Machine-learning estimates, not calculations

| crystal | theory | remark | result |
|---|---|---|---|
| C2/m Nb2Se(001) on Fm-3m Co2FeAl(111) | ML-r2SCAN+rVV10 | - | work of separation per unit area 2.29 J/m2 |
| ZnAl₂Se₄ (001) covered by VN (100) | ML-r2SCAN+rVV10 | this method failed a lab check: work of separation | work of separation per unit area 0.93 J/m2 |
| Y(0001) on Ta-ended TaB2(0001) (aluminium diboride structure) | ML-r2SCAN+rVV10 | this method has passed no lab check, and failed one on pairs that react | interface separation energy 3.34 J/m2 |
| I4/mmm Gd2BiO2(103) on Cmcm NbB(010) | ML-r2SCAN+rVV10 | - | work of separation per unit area 2.62 J/m2 |
| NiSi (001) covered by NbGe₂ (101̄0) | ML-r2SCAN+rVV10 | - | work of separation per unit area 3.27 J/m2 |
| I4/mmm KrF2(101) on Pnma ThSe2(100) | ML-r2SCAN+rVV10 | - | work of separation per unit area 2.17 J/m2 |
| NiB (010) covered by VN (100) | ML-r2SCAN+rVV10 | - | work of separation per unit area 2.68 J/m2 |
| ZrC (001) (rock salt structure) covered by Pd (001) | ML-r2SCAN+rVV10 | this method has passed no lab check, and failed one on pairs that react | interface separation energy 3.25 J/m2 |
| Pm-3m ScAl3(111) on P6/mmm YCu5(10-10) | ML-r2SCAN+rVV10 | - | work of separation per unit area 2.7 J/m2 |
| AlP (100) covered by YP (100) | ML-r2SCAN+rVV10 | this method failed a lab check: work of separation | work of separation per unit area 1.39 J/m2 |
| Pm-3m NbO(110) on R-3m KTbS2(10-14) | ML-r2SCAN+rVV10 | this method failed a lab check: work of separation | work of separation per unit area 1.43 J/m2 |
| ScB₁₂ (111) covered by Ta₂N (0001) | ML-r2SCAN+rVV10 | - | work of separation per unit area 8.92 J/m2 |
| Nb₃Te (110) covered by YNi₂ (100) | ML-r2SCAN+rVV10 | - | work of separation per unit area 3.64 J/m2 |
| cubic GeTe (110) covered by Sr₃P₄ (100) | ML-r2SCAN+rVV10 | - | work of separation per unit area 0.82 J/m2 |
| HfSi (111) (FeB structure) covered by V (110) | ML-r2SCAN+rVV10 | this method has passed no lab check, and failed one on pairs that react | interface separation energy 4.13 J/m2 |
| TiRu (110) covered by Sm (0001) | ML-r2SCAN+rVV10 | - | work of separation per unit area 3.31 J/m2 |